{"formula": "palladium(111) [Fm-3m]/strontium titanate (110) [Pm-3m] stack", "xc": "ML-r2SCAN+rVV10", "remark": "this method failed a lab check", "ideal work of separation [J m-2]": 1.24}
{"formula": "P42/mnm SnO2(110) on C2/m P2Te3(100)", "xc": "ML-r2SCAN+rVV10", "remark": "this method failed a lab check", "ideal work of separation [J m-2]": 0.50}
{"formula": "NaScO2(0001) [R-3m]/lanthanum phosphide (100) [Fm-3m] stack", "xc": "ML-r2SCAN+rVV10", "remark": "this method failed a lab check", "ideal work of separation [J m-2]": 0.47}
{"formula": "Cmcm ZrSi2(010) on R-3 CaPtF6(01-12)", "xc": "ML-r2SCAN+rVV10", "remark": "this method failed a lab check", "ideal work of separation [J m-2]": 4.04}
{"formula": "tungsten disulfide (0001) [P63/mmc]/phosphorus(010) [Cmce] stack", "xc": "ML-r2SCAN+rVV10", "remark": "this method failed a lab check", "ideal work of separation [J m-2]": 0.32}
{"formula": "Cmcm SrSn(010) on R-3c Ni3C(11-23)", "xc": "ML-r2SCAN+rVV10", "remark": "this method failed a lab check", "ideal work of separation [J m-2]": 1.97}
{"formula": "Cmcm TaB(010) on I-42d CuPN2(101)", "xc": "ML-r2SCAN+rVV10", "remark": "this method failed a lab check", "ideal work of separation [J m-2]": 4.45}
{"formula": "CdZnTe2(100) [P-4m2] [zincblende (110)]/LaMn(010) [Cmcm] stack", "xc": "ML-r2SCAN+rVV10", "remark": "this method failed a lab check", "ideal work of separation [J m-2]": 1.48}
{"formula": "P-6m2 WC(10-10) on F-43m BeS(110)", "xc": "ML-r2SCAN+rVV10", "remark": "this method failed a lab check", "ideal work of separation [J m-2]": 0.81}
{"formula": "LiPd(0001) [P-6m2]/carbon(110) [Fd-3m] stack, lattice match 3", "xc": "ML-r2SCAN+rVV10", "remark": "this method failed a lab check", "ideal work of separation [J m-2]": 3.50}
{"formula": "calcium(111) [Fm-3m]/sodium arsenide (10-11) [P63/mmc] stack, lattice match 3", "xc": "ML-r2SCAN+rVV10", "remark": "this method failed a lab check", "ideal work of separation [J m-2]": 0.59}
{"formula": "NbBO4(110) [I41/amd]/antimony(0001) [R-3m] stack", "xc": "ML-r2SCAN+rVV10", "remark": "this method failed a lab check", "ideal work of separation [J m-2]": 0.33}
{"formula": "gallium nitride (110) [F-43m]/bromine(110) [Im-3m] stack", "xc": "ML-r2SCAN+rVV10", "remark": "this method failed a lab check", "ideal work of separation [J m-2]": 0.81}
{"formula": "SrNbO3(101) [Pnma]/calcium telluride (100) [Fm-3m] stack", "xc": "ML-r2SCAN+rVV10", "remark": "this method failed a lab check", "ideal work of separation [J m-2]": 1.11}
{"formula": "tin(110) [I41/amd]/dimolybdenum boride (001) [I4/mcm] stack", "xc": "ML-r2SCAN+rVV10", "remark": "this method failed a lab check", "ideal work of separation [J m-2]": 3.18}
{"formula": "indium(101) [I4/mmm]/copper dialuminide (101) [I4/mcm] stack, lattice match 4", "xc": "ML-r2SCAN+rVV10", "remark": "this method failed a lab check", "ideal work of separation [J m-2]": 1.51}
{"formula": "AlInN2(010) [Pmc21] [wurtzite (10-10)]/FeNi3(110) [Pm-3m] stack", "xc": "ML-r2SCAN+rVV10", "remark": "this method failed a lab check", "ideal work of separation [J m-2]": 2.93}
{"formula": "calcium metaniobate (100) [Pbcn]/magnesium antimonate (001) [P42/mnm] stack, lattice match 2", "xc": "ML-r2SCAN+rVV10", "remark": "this method failed a lab check", "ideal work of separation [J m-2]": 1.79}
{"formula": "Pnma YCuS2(100) on P6322 SrTa4O11(11-20)", "xc": "ML-r2SCAN+rVV10", "remark": "this method failed a lab check", "ideal work of separation [J m-2]": 1.09}
{"formula": "yttrium monosilicide (010) [Cmcm]/barium oxide (100) [Fm-3m] stack, lattice match 2", "xc": "ML-r2SCAN+rVV10", "remark": "this method failed a lab check", "ideal work of separation [J m-2]": 0.89}
{"formula": "YAg(100) [Pm-3m]/magnesium selenide (100) [Fm-3m] stack", "xc": "ML-r2SCAN+rVV10", "remark": "this method failed a lab check", "ideal work of separation [J m-2]": 1.28}
{"formula": "Cs2Se3(110) [Cmc21]/CdZnTe2(100) [P-4m2] [zincblende (110)] stack, lattice match 2", "xc": "ML-r2SCAN+rVV10", "remark": "this method failed a lab check", "ideal work of separation [J m-2]": 0.28}
{"formula": "PrMg(100) [Pm-3m]/arsenic telluride (001) [C2/m] stack", "xc": "ML-r2SCAN+rVV10", "remark": "this method failed a lab check", "ideal work of separation [J m-2]": 3.20}
{"formula": "ruthenium(10-11) [P63/mmc]/magnesium(10-11) [P63/mmc] stack", "xc": "ML-r2SCAN+rVV10", "remark": "this method failed a lab check", "ideal work of separation [J m-2]": 3.38}
{"formula": "potassium magnesium hydride (110) [Pm-3m]/Ba2ZnN2(001) [I4/mmm] stack, lattice match 2", "xc": "ML-r2SCAN+rVV10", "remark": "this method failed a lab check", "ideal work of separation [J m-2]": 0.36}
{"formula": "potassium azide (100) [I4/mcm]/Cu3Sn(001) [Pmmn] stack", "xc": "ML-r2SCAN+rVV10", "remark": "this method failed a lab check", "ideal work of separation [J m-2]": 0.47}
{"formula": "R-3c GaF3(01-12) on I-4 ZnGa2Se4(100)", "xc": "ML-r2SCAN+rVV10", "remark": "this method failed a lab check", "ideal work of separation [J m-2]": 0.68}
{"formula": "P-3m1 Ge2Sb2Te5(0001) on P2/c InTaO4(010)", "xc": "ML-r2SCAN+rVV10", "remark": "this method failed a lab check", "ideal work of separation [J m-2]": 0.41}
{"formula": "niobium(110) [Im-3m]/zinc germanium phosphide (110) [I-42d] stack", "xc": "ML-r2SCAN+rVV10", "remark": "this method failed a lab check", "ideal work of separation [J m-2]": 3.12}
{"formula": "Sc4C3(110) [I-43d]/ScAl3N4(010) [Cm] [wurtzite (11-20)] stack", "xc": "ML-r2SCAN+rVV10", "remark": "this method failed a lab check", "ideal work of separation [J m-2]": 2.20}
{"formula": "Ba2PCl(0001) [R-3m]/tin disulfide (0001) [P-3m1] stack", "xc": "ML-r2SCAN+rVV10", "remark": "this method failed a lab check", "ideal work of separation [J m-2]": 0.26}
{"formula": "P-4m2 Si3Ge(110) [diamond structure (100)] on P-43m Cu3NbS4(110), fit 3", "xc": "ML-r2SCAN+rVV10", "remark": "this method failed a lab check", "ideal work of separation [J m-2]": 1.23}